Surrogate-model predictions

surrogate DFT-HSE06 predicts that the complex formed by a Ti atom occupying a Si lattice site and a Sr atom occupying a Si lattice site (Ti<sub>Si</sub>–Sr<sub>Si</sub>) in zircon (ZrSiO<sub>4</sub>) (remark: shallow levels aren't counted) has a (−2/−3) defect level above the top of the valence band of 5.78 eV.
ML-DFT-HSE06 gives the complex formed by a Ta atom occupying a Zr lattice site and a Sn atom occupying a Zr lattice site (Ta<sub>Zr</sub>–Sn<sub>Zr</sub>) in monoclinic zirconium(IV) oxide in P2<sub>1</sub>/c (remark: shallow levels aren't counted) a (−1/−2) defect level above the top of the valence band of 4.92 eV.
ML-predicted DFT-HSE06 predicts that the complex formed by the O self-interstitial and a Mo atom occupying an Y lattice site (O<sub>i</sub>–Mo<sub>Y</sub>) in cubic yttrium sesquioxide (remark: shallow levels aren't counted) has a (+1/0) defect level above the top of the valence band of 2.56 eV.
surrogate DFT-HSE06 predicts that the complex formed by a Ti atom occupying an In lattice site and a Na atom occupying an In lattice site (Ti<sub>In</sub>–Na<sub>In</sub>) in cubic indium monophosphide in F-43m (remark: shallow levels aren't counted) has an acceptor ionization energy (0/−1) of 0.12 eV.
ML-DFT-HSE06 gives the complex formed by an As atom occupying a Zn lattice site and an Ag atom occupying a Zn lattice site (As<sub>Zn</sub>–Ag<sub>Zn</sub>) in wurtzite zinc monoxide in P6<sub>3</sub>mc (remark: shallow levels aren't counted) a (+2/+1) defect level above the top of the valence band of 1.66 eV.
estimated DFT-HSE06 predicts that the complex formed by a Cl interstitial and a Mg atom occupying a Ge lattice site (Cl<sub>i</sub>–Mg<sub>Ge</sub>) in argutite (germanium(IV) oxide) (remark: shallow levels aren't counted) has a (+2/+1) defect level above the top of the valence band of 0.27 eV.
ML-estimated DFT-HSE06 gives the complex formed by a N atom occupying a C lattice site and a Cl atom occupying a C lattice site (N<sub>C</sub>–Cl<sub>C</sub>) in 4H-carborundum (remark: shallow levels aren't counted) an acceptor ionization energy (0/−1) of 3.11 eV.
ML-predicted DFT-HSE06 gives Nb on Mg's site next to Te on O's site in MgO in Fm-3m (remark: shallow levels aren't counted) a (+2/+1) defect level above the top of the valence band of 3.67 eV.
surrogate DFT-HSE06 predicts that the complex formed by a Fe interstitial and a vacant Si site (Fe<sub>i</sub>–Va<sub>Si</sub>) in zinc-blende Si<sub>0.5</sub>Ge<sub>0.5</sub> (ordered alloy structure) (remark: shallow levels aren't counted) has a (+1/0) defect level above the top of the valence band of 0.08 eV.
ML-estimated DFT-HSE06 predicts that the complex formed by a Ca atom occupying a Ga lattice site and a Be atom occupying a Ga lattice site (Ca<sub>Ga</sub>–Be<sub>Ga</sub>) in CuAu-type In<sub>0.5</sub>Ga<sub>0.5</sub>As (ordered alloy structure) (remark: shallow levels aren't counted) has a (−1/−2) defect level above the top of the valence band of 0.22 eV.
ML-predicted DFT-HSE06 predicts that Na on La's site next to interstitial H in hexagonal La2O3 in P-3m1 (remark: shallow levels aren't counted) has a (−1/−3) defect level above the top of the valence band of 3.74 eV.
ML-predicted DFT-HSE06 predicts that Al on Si's site next to N on O's site in alpha-quartz SiO2 in P3221 (remark: shallow levels aren't counted) has a (−1/−2) defect level above the top of the valence band of 5.37 eV.